Mg2CdZnSe4 in I-42m, Co on Mg's site by ML-r2SCAN+rVV10 with HSE06 band edges (remark: further charges may be stable) => (-1/0) thermodynamic transition level above the valence band edge 2.79 eV
Ca2GeSe4 in Pnma, Fe on Ca's site by ML-DD-RSH-CAM (remark: further charges may be stable) => (-1/0) thermodynamic transition level above the valence band edge 3.19 eV